Predictions of a model fitted to DFT for materials that may not exist (not simulated directly).

Calculations on NiAl2S4 (I-42d) with ML-r²SCAN yield an elastic shear modulus of 28 GPa. With ML-r²SCAN, we obtain for Hf2ZrPt (P4/mmm) an elastic shear modulus of 56 GPa.